Values estimated by a neural network for real and hypothetical materials

At the ML-hybrid DFT (HSE06) level, LaYV2O8 (Pnma) shows a formation energy from the elements of -3.12 eV atom⁻¹.